Rb2Zn2B2Te2As5 (space group Cm) / ML-r2SCANh / static dielectric constant 9